Surrogate-model predictions

compound; space group; system; functional; migration barrier [eV]
zinc-blende ZnTe; F-43m, No. 216; molybdenum interstitial migration, neutral; ML-estimated DFT-r2SCAN; 0.99
rutile SnO2; P42/mnm, No. 136; strontium interstitial migration, +2 charge state; estimated DFT-r2SCAN; 0.69
HfO2; P21/c; N migration by the interstitial mechanism, monoclinic, charge -3; surrogate DFT-r2SCAN; 2.29
4H-SiC; P63mc, No. 186; oxygen–vacancy pair moving on the carbon sublattice, -2 charge state; estimated DFT-r2SCAN; 3.9
ZrO2; P42/nmc; Ni migration by the interstitial mechanism, tetragonal, charge +2; ML-predicted DFT-HSE06; 2.25
zinc-blende CdTe; F-43m, No. 216; platinum interstitial migration, +2 charge state; ML-predicted DFT-r2SCAN; 0.78
Ge; Fd-3m; Si migration by the interstitial mechanism, diamond-cubic, charge 0; estimated DFT-r2SCAN; 0.64
β-Ga2O3; C2/m, No. 12; indium interstitial migration, +1 charge state; surrogate DFT-r2SCAN; 0.97
α-quartz GeO2; P3121, No. 152; arsenic interstitial migration, +1 charge state; surrogate DFT-r2SCAN; 0.92
zinc-blende ZnS; F-43m, No. 216; niobium interstitial migration, +3 charge state; surrogate DFT-HSE06; 1.42
BN; P63/mmc; Cr migration by the interstitial mechanism, hexagonal, charge +1; estimated DFT-r2SCAN; 0.31
corundum Al2O3; R-3c, No. 167; chromium interstitial migration, neutral; ML-predicted DFT-HSE06; 2.98